| Compound | Space group | Functional | Remark | Result |
|---|---|---|---|---|
| junction between GaP0.5Sb0.5 and In0.5Al0.1875Ga0.3125P, pseudomorphic on In0.3125Ga0.6875As(001) | - | ML-HSE06 + spin-orbit coupling | this method failed a lab check | electron barrier from the first layer into the second -0.14 eV |
| La3Ag2In | P4/mmm | ML-DFT-r2SCAN | - | shear modulus 18.3 GPa |